ML-HSE gives Na2CdO2 (101) (I4/mmm, tetragonal) (from the bulk band edges) an ionization energy of 4.37 eV.
ML-r²SCAN gives Pb4Eu3BiO14 (10-11) (R-3m, rhombohedral) (from the bulk band edges) an ionization energy of 5.66 eV.
ML-r²SCAN gives the (010) surface of CaNb2O6 (C2/m) (from the bulk band edges) an ionization energy of 7.22 eV.
ML-HSE predicts that Bi2W2O9 (10-12) (P3_121, trigonal) (from the bulk band edges) has an ionization energy of 8.08 eV.